Surrogate-model predictions

ML-HSE06 run on polar orthorhombic HfO2 (Pca21), W on Hf's site next to a vacancy of Hf (remark: shallow levels aren't counted) finished: energy of the +2/+1 transition above the valence band top = 0.96 eV